These calculated values have been blurred a little, so none is exact.

The approximate r2SCAN+rVV10 result for the ideal work of separation (W_sep) of a P6₃/mmc Zr(0001)/Fd3̄m Ag₂MoO₄(111) junction (remark: this method failed a lab check: work of separation) is 5.34 J/m².
The short answer is that the approximate r2SCAN+rVV10 ideal work of separation (W_sep) for a P6̄m2 InSe(0001)/R3c BaB₂O₄(112̄0) junction is 0.47 J/m².
According to approximate r2SCAN+rVV10, the ideal work of separation (W_sep) for a Cc Cu₂GeS₃(010)/Pnma SnSe(100) junction equals 0.84 J/m².
The short answer is that the approximate r2SCAN+rVV10 ideal work of separation (W_sep) for an I4/mcm Mo₅Si₃(100)/Fm3̄m TiC(100) junction is about 2.60 J/m².
With approximate r2SCAN+rVV10, the ideal work of separation (W_sep) for Fm-3m Ni(111) on P63/mmc SrCuAs(0001) (remark: this method failed a lab check: work of separation) is 1.02 J/m².
For Pt(111) on Ca-ended CaZrO3(010) (orthorhombic perovskite structure) (remark: this method failed a lab check: a work of adhesion's change between two substrates), we find the approximate r2SCAN+rVV10 separation work to be about 1.55 J/m².
Entry for I-42d CuAlS2(110) on P-3m1 BaMg2As2(0001): approximate r2SCAN+rVV10 ideal work of separation (W_sep) = about 1.11 J/m².
Note that the approximate r2SCAN+rVV10 ideal work of separation (W_sep) for P-6m2 MoP(10-11) on P41212 SiO2(101) (remark: this method failed a lab check: work of separation) is 1.56 J/m².
Turning to a Fd3̄m Ge(100)/P4₂/nmc ZrO₂(001) junction, the approximate r2SCAN+rVV10 ideal work of separation (W_sep) amounts to 0.96 J/m².
